N2 Ta1 U1(012) (Pnma); ML-r2SCAN; E$_{vac}$ − E$_F$ 2.9 eV
B1 Er1 Fe1(112) (P4/nmm); ML-r2SCAN; E$_{vac}$ − E$_F$ 3.2 eV
B4 K1 W1(010) (Cmmm); ML-r2SCAN; E$_{vac}$ − E$_F$ 2.1 eV
ZnBe5 (F-43m), (100) surface; ML-r2SCAN; E$_{vac}$ − E$_F$ 4.7 eV
Ac3 Be1 Si7 Zr1(10$\bar{1}$0) (P6$_3$/mmc); ML-r2SCAN; E$_{vac}$ − E$_F$ 3.5 eV
Cu5 Ga4 In1(212) (P4/mmm); ML-r2SCAN; E$_{vac}$ − E$_F$ 4.4 eV
Zr5CoBi3 (P63/mcm), (0001) surface; ML-PBEsol; E$_{vac}$ − E$_F$ 3.4 eV
C5 In1 Lu2 Y2(010) (C2/c); ML-vdW-DF3-opt2; E$_{vac}$ − E$_F$ 3.2 eV
Co16 Mn6 Si7(210) (Fm$\bar{3}$m); ML-r2SCAN; E$_{vac}$ − E$_F$ 4.4 eV
P2 S1 Y3(10$\bar{1}$0) (P$\bar{3}$m1); ML-r²SCAN+rVV10; E$_{vac}$ − E$_F$ 3.1 eV
Al3 Mn1 Sc1 Zr1(0001) (P$\bar{3}$m1); ML-r²SCAN+rVV10; E$_{vac}$ − E$_F$ 3.6 eV
shandite-type Pd$_3$Pb$_2$S$_2$(10$\bar{1}$7); ML-r2SCAN; E$_{vac}$ − E$_F$ 4.5 eV
C4 Nb2 W3(201) (C2/m); ML-r2SCAN; E$_{vac}$ − E$_F$ 4.0 eV
HfPd7P2 (I4/mmm), (001) surface; ML-r2SCAN; E$_{vac}$ − E$_F$ 5.2 eV
Fe8 Si2 Sn1(20$\bar{1}$) (C2/m); ML-r2SCAN; E$_{vac}$ − E$_F$ 4.4 eV
Gd5Fe2C6 (R-3m), (0001) surface; ML-r2SCAN; E$_{vac}$ − E$_F$ 2.9 eV
B1 Hf8 N7(111) (Fm$\bar{3}$m); ML-r2SCAN; E$_{vac}$ − E$_F$ 4.1 eV
La2CuAg (Amm2), (001) surface; ML-r2SCAN; E$_{vac}$ − E$_F$ 2.6 eV
Mg1 N6 Zr5(0001) (P$\bar{3}$m1); ML-r2SCAN; E$_{vac}$ − E$_F$ 3.5 eV
Tc1 Te1 W2(100) (Fm$\bar{3}$m); ML-PBEsol; E$_{vac}$ − E$_F$ 4.3 eV
In1 Sc2 Si2(110) (P4/mbm); ML-r2SCAN; E$_{vac}$ − E$_F$ 3.8 eV
magnesium(10$\bar{1}$0) (P6$_3$/mmc); ML-r2SCAN; E$_{vac}$ − E$_F$ 3.7 eV
LuCoGa (Pnma), (010) surface; ML-r2SCAN; E$_{vac}$ − E$_F$ 3.9 eV
Cr4 Pd29 Y7(110) (C2); ML-r2SCAN; E$_{vac}$ − E$_F$ 4.2 eV
Zr2SnC (P63/mmc), (0001) surface; ML-r²SCAN+rVV10; E$_{vac}$ − E$_F$ 4.7 eV
Cu1 S5 Y7(130) (Cmcm); ML-r2SCAN; E$_{vac}$ − E$_F$ 2.8 eV
Au6 Ba2 La1(10$\bar{1}$0) (P6/mmm); ML-r2SCAN; E$_{vac}$ − E$_F$ 3.9 eV
Ca1 Mn4 Se8(10$\bar{1}$1) (R$\bar{3}$m); ML-r2SCAN; E$_{vac}$ − E$_F$ 5.2 eV
KNaVWN6 (P4/nmm), (201) surface; ML-r2SCAN; E$_{vac}$ − E$_F$ 3.8 eV
Mn5As (Cmmm), (201) surface; ML-r2SCAN; E$_{vac}$ − E$_F$ 4.0 eV
Cu2 Ni3 P1(10$\bar{1}$4) (R$\bar{3}$m); ML-r2SCAN; E$_{vac}$ − E$_F$ 4.8 eV
B1 Hf2 Pt1 Rh5(11$\bar{4}$) (Cm); ML-r2SCAN; E$_{vac}$ − E$_F$ 4.6 eV